# Output of a DFT surrogate

When Al on Si's site in CuSi2P3 in Cc is calculated with ML-r2SCAN with HSE06 band edges (remark: further charges may be stable), the acceptor level (0/−1) above Ev is 0.03 eV. We ran ML-r2SCAN+rVV10 on Rb₄Al₉Cr₂As₃Se₁₃ in P-1 and found that its effective mass (holes) is 9.1 mₑ.